Surrogate-model predictions for possibly hypothetical materials.

At the ML-r2SCAN+rVV10 with HSE06 band edges level, P63/mmc Ti(0001) on P42/mnm ZnF2(100) (remark: this method failed a lab check) shows a φ$_{Bn}$ of 0.80 eV. At the ML-r2SCAN with HSE06 band edges level, Sr on Ge's site in Ag2GeS3 in Cmc21 (remark: further charges may be stable) shows an acceptor ionization energy (0/-) of 0.55 eV. According to ML-r2SCANh, ordered Sr$_{0.9375}$Ca$_{0.0625}$ThO$_{3}$ in Fm-3m, #225 has an estimated band gap E$_{g}$ of 4.86 eV. At the ML-r2SCAN on a learned potential's paths level, $\mathrm{Vac_{Hg}}$ migration in HgTa(PO$_{4}$)$_{2}$ in C2/m, #12 (ion charge: 2, path: the easiest) shows a diffusion barrier of 1.12 eV. According to ML-r2SCAN, the Fe$_{5}$AlSi$_{4}$(101) surface in P2$_{1}$2$_{1}$2$_{1}$, #19 has a specific surface energy of 2.07 J m⁻². At the ML-r2SCAN+rVV10 level, a neutral Li vacancy defect ($\mathrm{Vac_{Li}}$) in LaLiIn$_{2}$ in P2/m, #10 (under lithium-rich conditions) shows a defect formation energy of 0.96 eV. According to ML-r2SCAN+D4, La$_{3}$GeTe$_{2}$ in Fddd, #70 has a G-modulus of 32.7 GPa. At the ML-r2SCAN level, Se and Pd on each other's sites in Pd5Rh5Se2 in C2/m (charge: 0) shows an E$_{f}$ (close antisite pair) of 1.46 eV. At the ML-r2SCAN level, BaPtBi in P-6m2, #187 shows a free-carrier plasma frequency of 4.00 eV. According to ML-HSE06, Ga-site Si ($\mathrm{Si_{Ga}}$) in YIn$_{6}$Ga$_{3}$N$_{10}$ in Cmc2$_{1}$, #36 (remark: further charges may be stable) has a (+/0) defect level above the top of the valence band of 1.45 eV. At the ML-r2SCAN+rVV10 level, lithium thioantimonite in Cmc2$_{1}$, #36 (temperature: 300) shows a lattice contribution to the thermal conductivity at 300 K (directional average, single isotope per element, r2SCAN + BTE) of 1.91 W/(m·K). At the ML-r2SCAN+rVV10 level, a RhTe$_{2}$ contact to monolayer α-In$_{2}$Se$_{3}$ (tetrahedral In down) shows an ideal work of separation (unrelaxed) of 0.28 J m⁻². At the ML-PBEsol level, CoV$_{2}$Se$_{3}$ in Amm2, #38 shows a formation energy from the elements of -0.59 eV atom⁻¹. According to ML-r2SCAN+rVV10, amorphous Ta$_{76}$H$_{24}$ (density 1.910 g/cm³) (remark: a learned potential made the glass) has a formation energy E$_{f}$ of 0.06 eV atom⁻¹. According to ML-r2SCAN, the NaCdAlF$_{6}$(011) surface in Pnma, #62 has a specific surface energy of 0.58 J m⁻². At the ML-DD-RSH-CAM with spin-orbit coupling level, CeAg8AsCl2F14 in P-4b2 shows an estimated band gap E$_{g}$ of 2.77 eV.